Formula	Space group	Case	Functional	Remark	Result
lanthanum silicon oxide glass (La₀.₅₇Si₀.₄₃O₁.₇₁₅)	-	-	an ML model of a learned potential	-	specific mass 4.87 g cm⁻³
Ba₂C₂GeO₇	#4	at T = 300 K	ML-r²SCAN	-	κ_lat without phonon-isotope scattering 1.16 W/m-K
ZnGaBSiON glass (13.5 at.% Zn, 12.5 at.% Ga, 12.1 at.% B, 8.3 at.% Si, 26.8 at.% O and 26.8 at.% N)	-	-	ML-r2SCAN+rVV10	a learned potential made the glass	Young's modulus E 113 GPa
Ga₂GeN₄Zn	#111	-	ML-r²SCAN	-	electronic dielectric permittivity ε_el (r2SCAN meta-GGA) 5.64
Hf₂Mg₃N₆Zr	#166	-	ML-HSE	-	high-frequency relative permittivity 6.87
FeO₆Rh₂Sn	#148	-	ML-HSE	-	predicted bandgap energy 2.30 eV
SrSc2O4	Pnma	-	ML-TASK	-	predicted bandgap energy 4.84 eV
CuPd(110) deposited on ditantalum boride (101) (CuAl2 structure)	-	-	ML-r2SCAN+rVV10	this method failed a lab check	W_sep 4.39 J m⁻²
Cu₄O₈Ti₃	#155	-	ML-r2SCAN+U	-	CBM effective mass 2.36 m_e
GaAs0.25P0.75/In0.25Al0.75As0.5Sb0.5 on InP(001)	-	-	ML-HSE06 with spin–orbit coupling	this method failed a lab check	valence band offset (first layer relative to the second layer) -0.13 eV
CdInPSe	#31	selenium vacancy diffusion, ion charge: -2, path: the easiest	ML-r2SCAN on a learned potential's paths	-	migration barrier 1.36 eV
Co₂F₇K₃	#5	-	ML-HSE	-	high-frequency relative permittivity 2.16